Estimated by a model fitted to DFT

estimated r2SCAN+rVV10 predicts that a TaP(001)/Pt2Ge3(001) junction has an ideal work of separation (W_sep) of 3.9 J m⁻².
estimated r2SCAN+rVV10 predicts that a HfSiO4(100)/MgAl2C2(0001) junction has an ideal work of separation (W_sep) of 1.3 J m⁻².